Q: What does ML-r2SCAN+rVV10 give for Ag₃Cu₃P₂S₈(0 1 1) surface (P1, #1) (from the bulk band edges)?
A: The ionisation energy is 5.22 eV.